The numbers that follow are not calculations or measurements: all are machine-learned estimates of what the specified method would give. Some random noise has been added.

Modelling an extra vanadium atom between lattice sites at the interface between NbRh3 and silicon(001) (remark: an idealized interface) with ML-r2SCAN, one finds that the interface segregation energy is -2.1 eV.
According to ML-r2SCAN, the best-site segregation energy for one N atom in an interstitial position at the plane of contact between Si0.6Ca0.4O1.16N0.29 and SiGe(001) (remark: an idealized interface; a learned potential made the glass) equals about -0.5 eV.
Turning to the barium monosilicide/germanium(111) heterointerface hosting interstitial Zn (remark: an idealized interface), the ML-r2SCAN segregation energy per dopant atom amounts to about -2.34 eV.
Based on ML-r2SCAN, the solute segregation energy (energy with the dopant at its preferred interface site less that with it in the semiconductor) for a single C interstitial at the interface between nickel germanide and silicon(001) (remark: an idealized interface) is estimated at -2.3 eV.
The predicted segregation energy per dopant atom for one H atom in an interstitial position at the interface of platinum monogermanide (MnP type) on silicon(001) (remark: an idealized interface), using ML-r2SCAN, is about -1.2 eV.
For reference, the ML-r2SCAN best-site segregation energy for the Au interstitial at the interface that SiGe(001) forms with Ti0.6Zn0.4O1.6 (remark: an idealized interface; a learned potential made the glass) is -1.7 eV.
The ML-r2SCAN segregation energy per atom (most stable interface position minus a position inside the semiconductor) for an interface between Ga0.7La0.3O1.5 and silicon(001) containing an interstitial S atom (remark: an idealized interface; a learned potential made the glass) is about -2.3 eV.
